Surrogate-model predictions for known or invented materials (not simulated directly).

ScY2Ru [#123] by ML-r²SCAN => plasma frequency 3.34 eV
ordered Hf0.875Zr0.125O2 [#2], native O interstitial by ML-HSE06 (remark: further charges may be stable) => ε(+/0) − E_v 0.81 eV
amorphous Ta0.38Si0.35Ti0.18Y0.09O2.15 by an ML model of a learned potential => mass per unit volume 4.68 g/cm^3
InSbTe3 [Pnna] by ML-r²SCAN => electron band mass 0.32 m_0